Surrogate-model predictions

thorium(111) on top of copper(II) sulfide (0001) by ML-r²SCAN+rVV10 → ideal work of separation 4.2 J m⁻²
hexagonal carbon(0001) on top of BaAg5(0001) by ML-r²SCAN+rVV10 → ideal work of separation 0.7 J m⁻²
PtSn(10-10) on top of diplatinum silicide (112) by ML-r²SCAN+rVV10 → ideal work of separation 2.4 J m⁻²
potassium tetrachloroplatinate (111) on top of potassium tetrachloropalladate(II) (111) by ML-r²SCAN+rVV10 → ideal work of separation 0.5 J m⁻²
F-43m ScNiSb(110) on P2/c MgWO4(110) by ML-r²SCAN+rVV10 → ideal work of separation 1 J m⁻²
Fm-3m SrS(100) on I-4 ZnGa2Te4(100) by ML-r²SCAN+rVV10 → ideal work of separation 0.3 J m⁻²
hexagonal cobalt(10-10) on top of barium hexafluorogermanate (01-12) by ML-r²SCAN+rVV10 (remark: this method failed a lab check: work of separation) → ideal work of separation 0.6 J m⁻²
dititanium oxide (10-10) on top of gold(100) by ML-r²SCAN+rVV10 → ideal work of separation 4.2 J m⁻²